Surrogate-model predictions

{"formula": "cuprite Cu2O", "case": "Ti–Sn complex (Ti_Cu–Sn_Cu)", "xc": "ML-estimated HSE06", "remark": "shallow levels aren't counted", "transition level above valence band (+2/+1) [eV]": 1.01}
{"formula": "4H-SiC", "sg": "P63mc", "case": "As on Si's site next to interstitial Li", "xc": "ML-HSE06", "binding energy (positive if they attract) (As_Si(+1) + Li_i(+1) → As_Si–Li_i(+2)) [eV]": -0.39}